NiGe(BO3)2 (No. 148), T/K = 300
functional: ML-DFT-r2SCAN
v_median of heat-carrying phonons: 4.60 km s⁻¹

ScGa6FeO12 (P-1), at 300 K
functional: ML-DFT-r2SCAN
v_median of heat-carrying phonons: 3.77 km s⁻¹

Y6CrSn2S14 (No. 143), T/K = 300
functional: ML-DFT-r2SCAN
v_median of heat-carrying phonons: 2.44 km s⁻¹

SrCaNbAlO6 (No. 15), T/K = 300
functional: ML-r²SCAN+U
v_median of heat-carrying phonons: 3.40 km s⁻¹

Al2Si2S7 (No. 166), T/K = 300
functional: ML-r²SCAN+rVV10
v_median of heat-carrying phonons: 3.96 km s⁻¹

SrCrHfS4 (No. 2), T/K = 300
functional: ML-DFT-r2SCAN
v_median of heat-carrying phonons: 2.16 km s⁻¹

Li2MnTe2 (P2/m), at 300 K
functional: ML-DFT-r2SCAN
v_median of heat-carrying phonons: 1.68 km s⁻¹

Sr2CoSeO6 (No. 14), T/K = 300
functional: ML-r²SCAN+U
v_median of heat-carrying phonons: 2.84 km s⁻¹

BaYHfBO6 (R-3), at 300 K
functional: ML-DFT-r2SCAN
v_median of heat-carrying phonons: 2.51 km s⁻¹

Cs3Mg2Sc15Se26 (No. 1), T/K = 300
functional: ML-DFT-r2SCAN
v_median of heat-carrying phonons: 1.77 km s⁻¹

Tm4N2Se3 (C2/m), at 300 K
functional: ML-DFT-r2SCAN
v_median of heat-carrying phonons: 1.98 km s⁻¹

CoV2O6 (C2/m), at 300 K
functional: ML-r²SCAN+U
v_median of heat-carrying phonons: 3.21 km s⁻¹

NiAl2S4 (No. 164), T/K = 300
functional: ML-r²SCAN+rVV10
v_median of heat-carrying phonons: 3.25 km s⁻¹

PdGa2Te4 (No. 4), T/K = 300
functional: ML-r²SCAN+rVV10
v_median of heat-carrying phonons: 1.56 km s⁻¹

KAu(SeO4)2 (No. 2), T/K = 300
functional: ML-DFT-r2SCAN
v_median of heat-carrying phonons: 1.84 km s⁻¹

Li2SnWO6 (Pnn2), at 300 K
functional: ML-DFT-r2SCAN
v_median of heat-carrying phonons: 2.97 km s⁻¹

HgBr2 (No. 81), T/K = 300
functional: ML-r²SCAN+U+rVV10
v_median of heat-carrying phonons: 1.000 km s⁻¹

KCdP (No. 129), T/K = 300
functional: ML-r²SCAN+rVV10
v_median of heat-carrying phonons: 2.00 km s⁻¹

Cs2CuVCl6 (No. 129), T/K = 300
functional: ML-r²SCAN+U+rVV10
v_median of heat-carrying phonons: 1.80 km s⁻¹

olivine-type LiScGeO4, T/K = 300
functional: ML-DFT-r2SCAN
v_median of heat-carrying phonons: 3.52 km s⁻¹

RbKPt (No. 62), T/K = 300
functional: ML-DFT-r2SCAN
v_median of heat-carrying phonons: 1.24 km s⁻¹

K4HgP2S8 (No. 72), T/K = 300
functional: ML-r²SCAN+rVV10
v_median of heat-carrying phonons: 1.63 km s⁻¹

NaBiFeNbO6 (No. 146), T/K = 300
functional: ML-r²SCAN+U
v_median of heat-carrying phonons: 2.71 km s⁻¹

HoAuSe2S (No. 1), T/K = 300
functional: ML-DFT-r2SCAN
v_median of heat-carrying phonons: 1.63 km s⁻¹